Machine-learning estimates for known or invented materials (not simulated directly)

When Hf3In3BAl2 in No. 5 is calculated with ML-r²SCAN, the cohesion energy calculated with SO coupling is 4.6 eV per atom. When the Ca-Rh-Bi compound Ca2Rh4Bi3 in No. 64 is calculated with ML-r²SCAN, the cohesion energy calculated with SO coupling is 3.8 eV per atom. When PdSb2S4 in No. 65 is calculated with ML-r2SCAN+rVV10, the cohesion energy calculated with SO coupling is 3.4 eV per atom. When the In-Ir-Ga compound In3IrGa3 in No. 12 is calculated with ML-r²SCAN, the cohesion energy calculated with SO coupling is 3.2 eV per atom.